Values estimated by a neural network for materials that may not exist (not first-principles results)

amorphous Al51Ga43Zn6 oxide by ML-r2SCAN+rVV10 (remark: a learned potential made the glass) -> Young's modulus E 132 GPa
BaSrMnWO6 (space group F-43m) by ML-DFT-HSE06 -> electronic part of the relative permittivity (εel) 4.33